# Values estimated by a neural network

At the ML-r2SCAN level, V3Cu4Ni2Pd (I4mm) shows a formation energy of -0.1 eV per atom.
According to ML-r2SCAN+U, RbVTa2O7 (P21/c, no. 14) has a formation energy of -2.9 eV per atom.
At the ML-HSE06 level, an As_O center in BeO (P63mc, no. 186) (remark: further charges may be stable) shows a transition level above valence band (+1/0) of 3.4 eV.
According to ML-r2SCAN, a dilute solid solution of ruthenium in Ti (P63/mmc, no. 194) has a heat of solution from its element of -0.2 eV.
According to ML-r2SCAN with hybrid band edges, a film of a-Sc2Ti2O7 on 4H-SiC (remark: a learned potential made the glass; this method failed a lab check) has an electron barrier of -0.2 eV.
According to ML-r2SCAN, the VReSi4 (31-1) surface (C2/m, no. 12) has a surface energy of 2.2 J/m².
According to ML-r2SCAN, a Va_Mo (q = 0) center in Zr2MnMo3 (R-3m, no. 166) (Mo-rich regime) has a formation energy of 3.2 eV.
At the ML-r2SCAN level, Mg in the Ti matrix (T = 850 K) shows a free energy of segregation to grain boundaries of -0.2 eV.
At the ML-r2SCAN+rVV10 with HSE06 band edges level, Pt3Sn(111) on ZnGa2O4(001) (spinel structure) shows an electron barrier of 1.5 eV.
At the ML-r2SCAN level, K2CuNbS4 (Fddd) shows a bulk modulus of 21 GPa.
According to ML-r2SCAN with HSE06's shift, Nb46Te54 glass (remark: a learned potential made the glass; this method failed a lab check) has a predicted Tauc gap of 1.6 eV.
According to ML-r2SCAN with HSE06 band edges, a Zr_Er center in NaErS2 (R-3m, no. 166) (remark: further charges may be stable; 4f levels left out) has a transition level above valence band (+1/0) of 2.5 eV.
According to ML-r2SCAN, B and Fe on each other's sites in FeB (P-6m2) (charge: 0) has an energy to exchange two nearby atoms of 5.4 eV.
According to ML-r2SCANh, AgCaMnV2(SbO4)3 (C2/c, no. 15) has a predicted band gap of 2.6 eV.
According to ML-r2SCAN+rVV10, fcc Ac(111) grown on B2 YAg(110) (remark: this method failed a lab check) has a work of separation of 1.7 J/m².
At the ML-HSE06+SOC level, the In0.5Ga0.5As/In0.9375Ga0.0625As0.1875P0.8125 heterojunction on InP(001) (remark: this method failed a lab check) shows a hole barrier from the first layer into the second of 0.3 eV.